Approximate values: calculated results with some random noise added.

For migration of the tin interstitial in monoclinic hafnium oxide (net charge 0), the ΔE_m ([1 0 1] direction) at the approximate HSE06 hybrid DFT level of theory is about 2.64 eV.
If you need the grain boundary segregation energy per defect for a Σ11(113) grain boundary in Mo with C in hole 1 and S in hole 3 and its roomy atom taken out, approximate r2SCAN (Ansatz, on a learned potential's structure, coarse mesh) gives about -1.06 eV.
Based on approximate r2SCAN+rVV10 with HSE06 band edges, the CBM of MoS2 relative to Bi2MoO6 for R3m MoS2(0001) on Pca21 Bi2MoO6(100) is estimated at about 0.21 eV.
Using approximate HSE06 hybrid DFT, we find that the E_c − ε(−/2−) for a vacancy of Ge next to a vacancy of Si in zinc-blende SiGe (F-43m, an ordered alloy) (remark: v_Ge–v_Si can rearrange into a lower defect) is about 0.60 eV.
If you need the migration energy (E_m) for three-dimensional transport for Ta migration by the vacancy mechanism in Nb (Im-3m, bcc, on Nb's site, paired with a vacancy of Nb), approximate r2SCAN meta-GGA gives 0.6 eV.
